Surrogate-model predictions

cubic FeRh(110)/hexagonal SrCuAs(0001) junction | surrogate r2SCAN+rVV10 (remark: this method failed a lab check: work of separation) | interfacial work of separation 1.06 J/m²
CsCl-type LiTl(100)/tetragonal MoSi₂(001) junction | surrogate r2SCAN+rVV10 | interfacial work of separation 1.76 J/m²
antiperovskite Ti₃AlN(100)/cubic SrPd₂(111) junction | surrogate r2SCAN+rVV10 | interfacial work of separation 2.14 J/m²
cubic ZnSe(110)/hexagonal LaSeF(10-10) junction | surrogate r2SCAN+rVV10 | interfacial work of separation 0.33 J/m²
tetragonal TaAs(103)/AlB2-type YSi₂(10-10) junction | surrogate r2SCAN+rVV10 | interfacial work of separation 1.57 J/m²
Pm-3m HfRu(100) on Cmmm Nb5B6(010) | surrogate r2SCAN+rVV10 | interfacial work of separation 6.81 J/m²
P63/mmc Hf(10-11) on Pm-3m Ni3Ge(111) | surrogate r2SCAN+rVV10 | interfacial work of separation 4.32 J/m²
hexagonal PtSb(10-10)/cubic ScPt(110) junction | surrogate r2SCAN+rVV10 | interfacial work of separation 2.19 J/m²
cubic Rb₂PbCl₆(111)/hexagonal CaIn₂P₂(0001) junction | surrogate r2SCAN+rVV10 | interfacial work of separation 1.88 J/m²
Cu₃Au(111)/Ti-terminated PbTiO₃(100) (tetragonal perovskite type) | surrogate r2SCAN+rVV10 (remark: this method failed a lab check: a work of adhesion's change between two substrates) | interfacial work of separation 0.98 J/m²
Pm-3m LaMg(111) on R-3c AlF3(0001) | surrogate r2SCAN+rVV10 (remark: this method failed a lab check: work of separation) | interfacial work of separation 1.63 J/m²
hexagonal MoC(11-20)/rock-salt MgO(100) junction | surrogate r2SCAN+rVV10 (remark: this method failed a lab check: work of separation) | interfacial work of separation 1.39 J/m²
Ga(010)/YTaO₄(−111) (M′-fergusonite type) | surrogate r2SCAN+rVV10 (remark: this method failed a lab check: a work of adhesion's change between two substrates) | interfacial work of separation 0.62 J/m²
hexagonal LaGa₂(10-11)/tetragonal InGaAs₂(100) [zincblende (110)] junction | surrogate r2SCAN+rVV10 (remark: this method failed a lab check: work of separation) | interfacial work of separation 1.48 J/m²
Ce(001)/PbF₂(110) (fluorite type) | surrogate r2SCAN+rVV10 (remark: this method failed a lab check: a work of adhesion's change between two substrates) | interfacial work of separation 2.47 J/m²
rhombohedral Y₂C(10-14)/trigonal Ta₂C(01-11) junction | surrogate r2SCAN+rVV10 | interfacial work of separation 2.33 J/m²